Np3O8 in Cmmm
functional: ML-r2SCAN meta-GGA
formation energy: -3.1 eV atom⁻¹

Nd3Ni2Sn7 in Cmmm
functional: ML-r2SCAN meta-GGA
plasma energy ħω_p: 3.5 eV

amorphous Se0.5Sb0.47Ge0.03
functional: ML-r2SCAN with HSE06's shift
remark: a learned potential made the glass; this method failed a lab check
predicted Tauc gap: 0.9 eV

CaPt4Si in Cmmm, (201) facet
functional: ML-r2SCAN meta-GGA
WF: 4.5 eV

amorphous Ta39Sc36Si25 oxide
functional: ML-r2SCAN meta-GGA
remark: a learned potential made the glass
ΔE_f: -3.2 eV atom⁻¹

TlCrSn4Sb6Ru2 in Pmn2_1
functional: ML-r2SCAN meta-GGA
compression modulus: 75 GPa

TiN(100) on a GaSe(0001) (P6_3/mmc) substrate
functional: ML-r2SCAN+rVV10 with HSE06 band edges
remark: this method failed a lab check
barrier height Φ_Bn: 0.0 eV

NiSn2 in I4_1/acd, (104) facet
functional: ML-r2SCAN meta-GGA
WF: 4.4 eV

ZrSb2O7 in C2/c, (110) facet
functional: ML-r2SCAN meta-GGA
ionization energy: 7.7 eV

Fe2GeMoF13 in C2/c
functional: ML-HSE06 hybrid DFT
predicted band gap: 2.1 eV

AlP/Al0.5625Ga0.4375P heterostructure on a (001) Al0.5Ga0.5P substrate
functional: ML-HSE06 with spin–orbit coupling
remark: this method failed a lab check
barrier height for electrons going from AlP to Al0.5625Ga0.4375P: 0.3 eV

amorphous boron silicon oxynitride (Si/(B+Si) = 0.33, N/(N+O) = 0.32)
functional: ML-r2SCAN+rVV10
remark: a learned potential made the glass
gravimetric density: 2.1 g/cm3

amorphous Si38H19C29N14 at 2.240 g/cm³
functional: ML-r2SCAN meta-GGA
remark: a learned potential made the glass
ε(0): 8

AlTiN2 in P4/mmm
functional: ML-DFT (PBEsol)
electrical resistivity at 300 K: 13 μΩ·cm

Li4GaCr3O8 in P2/m
functional: ML-r2SCAN+U
hole effective mass m_p*: 7 mₑ

LaScO3/KTaO3 heterostructure on a (001) AgSbO3 substrate
functional: an ML model of a dielectric-dependent hybrid with spin–orbit coupling
remark: this method failed a lab check
barrier height for holes going from LaScO3 to KTaO3: 0.3 eV